Properties predicted by machine learning for real and hypothetical materials (not calculations):

According to ML-HSE06, Y₃CdGe₃As₅O₂₄ (P3) has a predicted band gap Eg of 4.85 eV.

According to ML-r2SCAN, TaV₂AuN (P4/mmm) has an ωp of 2.89 eV.

According to ML-r2SCAN, Zr₃HgS₃ (P2₁/m) has a bulk modulus of 75 GPa.

At the ML-r2SCAN+rVV10 with HSE06 band edges level, SrMg₂As₂ (0001) (P3̄m1) with a ScAl₃ (111) (Pm3̄m) overlayer, lattice match 2 (remark: this method failed a lab check) shows a φBn of 0.85 eV.

At the ML-r2SCAN+rVV10 with HSE06 band edges level, a Zn₂SnO₄ (001) (Imma) [spinel (100)]/PbS (110) (Fm3̄m) heterostructure shows a valence band offset Ev(Zn₂SnO₄) − Ev(PbS) of -2.25 eV.

According to ML-r2SCAN+D4, the (3 1 1̄) surface of KGaP₂S₇ (C2) has a surface energy σ of 0.23 J m-2.

According to an ML model of the study of adsorption in HSE06+D4 (starting from r2SCAN's structures), the (1 1 0) surface of orthorhombic U has a hydrogen adsorption energy E_ads at the HSE06-D4 level of -0.71 eV.

At the ML-HSE06 level, SnAs₈S₇ (P2₁/c) shows a predicted band gap Eg of 2.13 eV.

According to ML-r2SCAN, Sr₂Lu₂O₅ (P3̄m1) (remark: without LO-TO splitting) has an ω_max(Γ) of 604 cm-1.

At the ML-r2SCAN level, In and Mn on each other's sites in Mn2In7Si7 (Fm-3m) (charge: 0) shows a formation energy of a close antisite pair of 1.50 eV.

According to ML-r2SCAN with HSE06 band edges, a ZrAg/AlN (0001) stack (remark: this method failed a lab check) has a φBn of 2.59 eV.

At the ML-r2SCAN level, Mg₆Ga₁₀Al (P3̄1m) shows a G of 15.2 GPa.

According to ML-r2SCAN+U, the (1 2 0) surface of KPaO₂Se (P2₁/m) has a surface energy σ of 0.41 J m-2.

According to ML-r2SCAN+rVV10, a-Al₁₀.₆Hf₉.₉Y₈.₈Ti₇.₃O₆₃.₄ (remark: a learned potential made the glass) has a dens. of 5.78 g cm⁻³.

According to ML-r2SCAN, the (202̄1) surface of KPt₃Ga₂ (P6/mmm) has a work function Φ of 3.77 eV.

According to ML-HSE06, Ba₄RuO₆ (R3̄c) has an electronic dielectric constant of 4.36.

According to ML-r2SCAN+rVV10, BiOCl (P4/nmm) has a formation energy from the elements of -1.50 eV atom⁻¹.

At the ML-r2SCAN+rVV10 level, Hg₂NBr (Cmc2₁) shows a hole eff. mass of 1.12 mₑ.

At the ML-r2SCAN with HSE06's shift level, a-Ge₂₂La₁₄Zr₆.₃O₁₇.₉N₃₉.₈ (remark: a learned potential made the glass; this method failed a lab check) shows a predicted Tauc band gap of 3.02 eV.

At the ML-r2SCAN level, a dilute Si solute in Ti (P63/mmc) shows an enthalpy of dissolution of the solute from its elemental form of -1.37 eV.

According to ML-r2SCAN, the (1 1 0) surface of ScMgCo₂Ni₂ (Imm2) has a work function Φ of 3.83 eV.

At the ML-r2SCAN with HSE06 band edges level, a La₂Ni₃/Si (110) stack (remark: this method failed a lab check) shows a φBn of 0.50 eV.

According to ML-HSE06+D3, RbBi₄In₆SbS₁₈ (Pm) has a predicted band gap Eg of 1.63 eV.

At the ML-r2SCAN level, the (011̄3) surface of Ni₂MnAl₃ (P3̄) shows a surface energy σ of 1.75 J m-2.

At the ML-r2SCAN level, NbNiCuCo (P4mm) shows an ωp of 3.90 eV.

According to ML-r2SCAN+D3, amorphous Ge28Si13Se59 (remark: a learned potential made the glass) has a formation energy per atom (ΔEf) of -0.25 eV atom⁻¹.

According to ML-r2SCAN+U and HSE06, Rb₂Fe(H₂P₂O₇)₂·2H₂O (P1̄) has a static relative permittivity of 5.77.

At the ML-r2SCAN with HSE06 band edges level, a nitrogen dopant on an oxygen site in BaGe(PO₄)₂ (C2/m) (remark: further charges may be stable) shows a trap level Et − Ev (0/−) of 2.75 eV.

According to ML-r2SCAN+rVV10, PbI₂ monolayer contacted by Pt (100) has a rigid work of separation of 1.54 J m-2.

According to ML-r2SCAN, kesterite Cu₂MgSnS₄ has a G of 27.1 GPa.

According to ML-r2SCAN, a neutral missing nitrogen atom in Na₂MgHf₂N₄ (R3̄m) (nitrogen chemical potential at its upper limit) has a ΔEf of 3.77 eV.

According to ML-r2SCAN+U and HSE06, Sr3Mn3Bi2B4O18 (R-3) has an electronic dielectric constant of 4.71.